| Crystal | Space group | Theory | Transverse elastic wave velocity vt [km/s] |
|---|---|---|---|
| trigonal LaCr3C2Te2 | P3m1, no. 156 | ML-DFT (r2SCAN) | 2.66 |
| trigonal Pt-In compound PtIn2 | P-3m1, no. 164 | ML-DFT (r2SCAN) | 1.61 |
| tetragonal SrAuPd2B (strontium gold palladium boride) | P4/mmm, no. 123 | ML-DFT (r2SCAN) | 1.76 |
| hexagonal Zr-In-Mn compound Zr5InMn3 | P63/mcm, no. 193 | ML-DFT (r2SCAN) | 2.64 |
| La4Ta3ZnN6 | P6mm | ML-DFT (r2SCAN) | 2.94 |
| monoclinic Sn5O8 (tin oxide) | Cm, no. 8 | ML-r2SCAN+rVV10 | 2.53 |
| monoclinic CsKRb2Ag2SbAs | P21/m, no. 11 | ML-r2SCAN+rVV10 | 1.41 |
| BaNi2Sb2 | Fddd | ML-DFT (r2SCAN) | 1.85 |
| orthorhombic SnFePdGe (tin iron palladium germanide) | Pmn21, no. 31 | ML-DFT (r2SCAN) | 2.23 |
| tetragonal LuOs2Si2 (lutetium osmium silicide) | I4/mmm, no. 139 | ML-DFT (r2SCAN) | 2.65 |
| cubic InSc2Se4 (indium scandium selenide) | Fd-3m, no. 227 | ML-DFT (r2SCAN) | 1.74 |
| orthorhombic Mn-Pt-Bi compound MnPtBi3 | Cmmm, no. 65 | ML-r2SCAN+rVV10 | 1.139 |
| Sr2Pt4SbAs3 | P-4m2 | ML-DFT (r2SCAN) | 1.55 |
| Cu2Ni2PdRuPt6 | R-3m | ML-DFT (r2SCAN) | 2.38 |
| Ca3Ga2N4 | C2/c | ML-DFT (r2SCAN) | 4.14 |
| tetragonal Ca-Hf-Ta compound CaHfTa2 | P4/mmm, no. 123 | ML-DFT (r2SCAN) | 1.90 |
| monoclinic CsScF4 (cesium scandium fluoride) | C2/m, no. 12 | ML-DFT (r2SCAN) | 2.07 |
| tetragonal Sc-Fe-Ir-Ce compound Sc2FeIr4Ce3 | P-4m2, no. 115 | ML-DFT (r2SCAN) | 1.68 |
| monoclinic Ba3PtGa10O20 (barium platinum gallium oxide) | C2/m, no. 12 | ML-DFT (r2SCAN) | 2.97 |
| LaY2Bi3 | P-3m1 | ML-r2SCAN+rVV10 | 2.08 |
| cubic Ba-Sc-Cu compound BaSc3Cu | Pm-3m, no. 221 | ML-DFT (r2SCAN) | 2.33 |
| ScPt2Zn3 | P6/mmm | ML-DFT (r2SCAN) | 2.29 |
| rhombohedral Bi3YbTi4O14 (bismuth ytterbium titanium oxide) | R-3m, no. 166 | ML-r2SCAN+U | 3.41 |
| orthorhombic TiMnP (titanium manganese phosphide) | Pnma, no. 62 | ML-DFT (r2SCAN) | 4.62 |
| monoclinic Sr6Bi2AsP | P21/c, no. 14 | ML-r2SCAN+rVV10 | 1.88 |
| rhombohedral Zn2FeSbS6 | R3, no. 146 | ML-r2SCAN+U | 2.84 |
| hexagonal Nb2Al2W2CN | P-6m2, no. 187 | ML-DFT (r2SCAN) | 3.54 |
| tetragonal Ba2Ge3InBi4 | P-4m2, no. 115 | ML-r2SCAN+rVV10 | 1.080 |
| triclinic Zn2ScSbO6 | P1, no. 1 | ML-r2SCAN+U | 3.66 |
| orthorhombic Ti-Ag-Al compound Ti3Ag4Al4 | Immm, no. 71 | ML-DFT (r2SCAN) | 2.88 |
| hexagonal Ta4SiCr3 | P63/mmc, no. 194 | ML-DFT (r2SCAN) | 2.90 |
| orthorhombic Ca-Ru-Fe compound CaRu2Fe10 | Cmcm, no. 63 | ML-DFT (r2SCAN) | 2.85 |